Surrogate-model predictions

With estimated r2SCAN+rVV10, we obtain for Zr₃Te (101)/LaRh (010) an ideal work of separation of 1.8 J m⁻².